KMgH₃ (100) deposited on Ba₄Sb₂O (001) by ML-r2SCAN+rVV10 with HSE06 band edges -> VBO (KMgH₃ relative to Ba₄Sb₂O) -1.82 eV
CaSnF₆ (01-12) deposited on AgSbF₆ (100) by ML-r2SCAN+rVV10 with HSE06 band edges -> VBO (CaSnF₆ relative to AgSbF₆) -3.27 eV
Te₂O₅ (10-1) deposited on YScO₃ (100), lattice match 2 by ML-r2SCAN+rVV10 with HSE06 band edges -> VBO (Te₂O₅ relative to YScO₃) -0.21 eV
InN (10-10) deposited on CuInS₂ (110) by ML-r2SCAN+rVV10 with HSE06 band edges -> VBO (InN relative to CuInS₂) -0.52 eV
Ca₃Ti₂O₇ (100) deposited on NaYS₂ (10-14) by ML-r2SCAN+rVV10 with HSE06 band edges -> VBO (Ca₃Ti₂O₇ relative to NaYS₂) -1.64 eV
PbSe (100) deposited on Li₂O (111) by ML-r2SCAN+rVV10 with HSE06 band edges -> VBO (PbSe relative to Li₂O) 1.26 eV
Fm-3m SrF2(111) on P63/mmc WSe2(0001) by ML-r2SCAN+rVV10 with HSE06 band edges -> VBO (SrF₂ relative to WSe₂) -4.34 eV
K₂SnCl₆ (111) deposited on BeS (111)B by ML-r2SCAN+rVV10 with HSE06 band edges -> VBO (K₂SnCl₆ relative to BeS) -2.43 eV
Cu₂ZnSnSe₄ (100) deposited on Mg₃NF₃ (100), lattice match 2 by ML-r2SCAN+rVV10 with HSE06 band edges -> VBO (Cu₂ZnSnSe₄ relative to Mg₃NF₃) 1.63 eV
AlO₂H (100) deposited on ZnF₂ (110) by ML-r2SCAN+rVV10 with HSE06 band edges -> VBO (AlO₂H relative to ZnF₂) 1.58 eV
Cu₂O (111) deposited on BaMg₂Bi₂ (10-11) by ML-r2SCAN+rVV10 with HSE06 band edges -> VBO (Cu₂O relative to BaMg₂Bi₂) -1.26 eV
cubic GaN (100) deposited on NaBr (100) by ML-r2SCAN+rVV10 with HSE06 band edges -> VBO (GaN relative to NaBr) 1.71 eV
Fm-3m SrS(100) on F-43m BP(100) by ML-r2SCAN+rVV10 with HSE06 band edges -> VBO (SrS relative to BP) -1.83 eV
I41/a ZrGeO4(001) on I-42m Cu2CdSiTe4(001) by ML-r2SCAN+rVV10 with HSE06 band edges -> VBO (ZrGeO₄ relative to Cu₂CdSiTe₄) -4.28 eV
Fm-3m NaCl(110) on C2/c Y2MoO6(010), fit 2 by ML-r2SCAN+rVV10 with HSE06 band edges -> VBO (NaCl relative to Y₂MoO₆) -0.97 eV
BeSe (110) deposited on FeAs₂ (101) by ML-r2SCAN+rVV10 with HSE06 band edges -> VBO (BeSe relative to FeAs₂) -1.02 eV
Ia-3d Y3Al5O12(110) on Immm Sr2PdO3(001), fit 2 by ML-r2SCAN+rVV10 with HSE06 band edges -> VBO (Y₃Al₅O₁₂ relative to Sr₂PdO₃) -1.77 eV
CaO (100) deposited on PbO (100) by ML-r2SCAN+rVV10 with HSE06 band edges -> VBO (CaO relative to PbO) 0.20 eV
monoclinic Ga₂O₃ (100) deposited on SnO (001) by ML-r2SCAN+rVV10 with HSE06 band edges -> VBO (Ga₂O₃ relative to SnO) -3.15 eV
ZrS₃ (001) deposited on CsPbF₃ (100) by ML-r2SCAN+rVV10 with HSE06 band edges -> VBO (ZrS₃ relative to CsPbF₃) -1.71 eV
P42/mnm SnO2(100) on F-43m NdPdBi(110) by ML-r2SCAN+rVV10 with HSE06 band edges (remark: 4f levels left out) -> VBO (SnO₂ relative to NdPdBi) -3.41 eV
AlGaN₂ (010) [wurtzite (10-10)] deposited on ScTaO₄ (010) by ML-r2SCAN+rVV10 with HSE06 band edges -> VBO (AlGaN₂ relative to ScTaO₄) 1.88 eV
I41/amd ScPO4(110) on I23 Bi12GeO20(100) by ML-r2SCAN+rVV10 with HSE06 band edges -> VBO (ScPO₄ relative to Bi₁₂GeO₂₀) -1.32 eV
KF (100) deposited on CaAs₂O₆ (10-12) [P-31m] by ML-r2SCAN+rVV10 with HSE06 band edges -> VBO (KF relative to CaAs₂O₆) -0.72 eV